Approximate values: calculated results with some random noise added.

System: a Si–Be defect pair (Si_Ga–Be_Ga) in zinc-blende gallium(III) arsenide; functional: approximate DFT-HSE06; complex binding energy (energy cost of separating the pair) for neutral pair from neutral constituents: 1.87 eV.
Here the complex binding energy (energy cost of separating the pair) for neutral pair from neutral constituents for a vacancy–Be defect pair (Va_In–Be_In) in zinc-blende indium(III) phosphide (remark: Be_In–v_In(0) can rearrange into a lower defect; the host may rearrange around Be_In–v_In(0); Be_In–v_In can rearrange into a lower defect; v_In(0) can rearrange into a lower defect; the host may rearrange around v_In(0); v_In can rearrange into a lower defect) is given by approximate DFT-HSE06 as about 1.7 eV.
Modelling Fe on Ga's site next to P on N's site in wurtzite GaN (P63mc) with approximate DFT-HSE06, one finds that the complex binding energy (energy cost of separating the pair) for neutral pair from neutral constituents is 0.05 eV.
If you need the complex binding energy (energy cost of separating the pair) for neutral pair from neutral constituents for a vacancy–F defect pair (Va_La–F_O) in hexagonal lanthanum(III) oxide (remark: the host may rearrange around F_O–v_La(0); F_O–v_La can rearrange into a lower defect; a level of F_O(0) may be missing; the host may rearrange around v_La(0)), approximate DFT-HSE06 gives about 4.41 eV.
System: Ga on Si's site next to Mg on Si's site in 4H-SiC (P63mc); functional: approximate DFT-HSE06; complex binding energy (energy cost of separating the pair) for neutral pair from neutral constituents: about 0.56 eV.
In the approximate DFT-HSE06 description of a Si–La defect pair (Si_Hf–La_Hf) in monoclinic hafnium dioxide, the complex binding energy (energy cost of separating the pair) for neutral pair from neutral constituents is 0.83 eV.
Modelling N on O's site next to a vacancy of O in β-Ga2O3 (C2/m) with approximate DFT-HSE06, one finds that the complex binding energy (energy cost of separating the pair) for neutral pair from neutral constituents is 0.6 eV.
Q: What is the approximate DFT-HSE06 complex binding energy (energy cost of separating the pair) for neutral pair from neutral constituents for a Si–Sc defect pair (Si_Zr–Sc_Zr) in monoclinic zirconium oxide? A: 0.32 eV.
The complex binding energy (energy cost of separating the pair) for neutral pair from neutral constituents that approximate DFT-HSE06 assigns to P on C's site next to interstitial C in C (Fd-3m) (remark: P_C–C_i(0) is lower with its parts further apart) is 3.8 eV.
[approximate DFT-HSE06] The complex binding energy (energy cost of separating the pair) for neutral pair from neutral constituents for a H–S defect pair (H_i–S_C) in carbon (No. 227) is about 3.05 eV.
Entry for a Li–Ti defect pair (Li_i–Ti_Hf) in m-hafnium dioxide: approximate DFT-HSE06 complex binding energy (energy cost of separating the pair) for neutral pair from neutral constituents = about 2.5 eV.
The predicted complex binding energy (energy cost of separating the pair) for neutral pair from neutral constituents for a Sc–C defect pair (Sc_Ga–C_Ga) in wurtzite gallium(III) nitride (No. 186), using approximate DFT-HSE06, is about 0.5 eV.
Q: What is the approximate DFT-HSE06 complex binding energy (energy cost of separating the pair) for neutral pair from neutral constituents for a H–Ti defect pair (H_i–Ti_Mo) in molybdenite (molybdenum(IV) sulfide) (No. 194)? A: about 0.72 eV.
Applied to a vacancy–P defect pair (Va_Si–P_Si) in 4H-silicon carbide (remark: P_Si–v_Si can rearrange into a lower defect; v_Si can rearrange into a lower defect), approximate DFT-HSE06 gives the complex binding energy (energy cost of separating the pair) for neutral pair from neutral constituents as about 2.58 eV.
This section concerns a H–Al defect pair (H_i–Al_Ge) in α-quartz germanium oxide, whose complex binding energy (energy cost of separating the pair) for neutral pair from neutral constituents in approximate DFT-HSE06 is about 5.03 eV.
If you need the complex binding energy (energy cost of separating the pair) for neutral pair from neutral constituents for F on O's site next to Sc on Zr's site in monoclinic ZrO2 (P21/c), approximate DFT-HSE06 gives about 5.0 eV.
